Approximate values from a learned model for materials that may not exist (not first-principles results).

The (0001) facet of GaS (space group P6₃/mmc) was studied in an ML model of the study of adsorption in HSE06+D4 (starting from r2SCAN's structures), where its adsorption energy ΔE_C calculated with HSE06+D4 equals 4.80 eV.